We used a machine-learned model to estimate what the named method would give for every value below; these are not calculations or measurements. Some random noise has been added.

With surrogate r2SCAN+rVV10, the relaxed work of adhesion for Pd(001) on RuO2(101) (rutile structure) with 10.3 atoms of C per square nanometre between them (remark: this method has passed no lab check, and failed one on pairs that react) is about 2.0 J/m2.
If surrogate HSE06 is used for Sb occupying one Si site and Cl at a site normally held by Si on neighbouring sites in Si (remark: all defects neutral), the resulting pairwise binding energy is about 1.57 eV.
Using surrogate HSE06, we find that the pair dissociation energy (energy needed to split the neutral pair into isolated neutral defects) for the nearest-neighbour configuration of the O-on-Se substitution and an interstitial W atom in zinc-blende ZnSe is 1.62 eV.
For a system consisting of Sc on the Si sublattice as a nearest neighbour of one Ru atom in place of a host Si atom in silicon, the surrogate HSE06 pair binding energy (energy of the isolated neutral defects minus that of the neutral pair) is 1.5 eV.
For Ni(111) on rhombohedral trifluoride-type AlF3(11-20) with an amount of N equivalent to 0.14 ML trapped beneath the film (remark: this method failed a lab check: a work of adhesion's change between two substrates), surrogate r2SCAN+rVV10 gives the work of separation as about 0.3 J/m2.
The surrogate r2SCAN functional places the segregation energy (final minus initial energy as the dopant leaves the semiconductor interior for the best interface site) for the Mo3Ge (A15)/Si(111) interface with the Ti_i defect (remark: an idealized interface) at -2.55 eV.
The surrogate HSE06 value of the interstitial detachment energy (cost of moving the added interstitial far from the cluster, all species neutral) for Ge containing one F atom in an interstitial position attached to a vacancy with one S on neighbouring lattice sites is 1.9 eV.
Evaluating the binding energy (cost of moving the two defects far apart, all species neutral) for SiGe (F-43m) with interstitial Fe sitting right next to the N-on-Ge substitution with surrogate HSE06 gives 2.35 eV.
Note on the Ir2Si (Co2Si type)/Ge(111) interface with Sn on the Ge sublattice (remark: an idealized interface): interfacial dopant segregation energy with surrogate r2SCAN is -0.55 eV.
At the surrogate HSE06 level, the binding energy (neutral pair relative to its separate neutral parts, positive if bound) for the Bi-on-Si substitution paired with a substitutional Sc atom at nearest-neighbour distance in Si is 2.5 eV.
We consider one Sb atom in place of a host Si atom at the plane of contact between RhGa and Si(111) (remark: an idealized interface), for which the surrogate r2SCAN segregation energy (minimum dopant energy over interface sites minus its energy within the semiconductor) is -1.3 eV.
Here the binding energy (separated minus paired, all defects neutral) for the O vacancy and substitutional Zn on the Si site side by side in orthorhombic Si2N2O is given by surrogate HSE06 as 3.7 eV.
Within surrogate r2SCAN, the segregation energy (negative when the best interface site is more stable than a site inside the semiconductor) for amorphous La0.6Al0.4O1.5 on Ge(001) with the Co_i defect at the interface (remark: an idealized interface; a learned potential made the glass) comes to -0.8 eV.
With exchange and correlation described by surrogate HSE06, the total binding energy (fully separated minus clustered, neutral charge states throughout) for the vacancy-centred Mg2S2V cluster in Si (Fd-3m) is about 8.2 eV.
The table lists the surrogate HSE06 binding energy (neutral pair relative to its separate neutral parts, positive if bound) for P at a site normally held by Si directly beside a single B interstitial in SiGe, ordered as zinc blende (the real alloy is random) as about 1.8 eV.
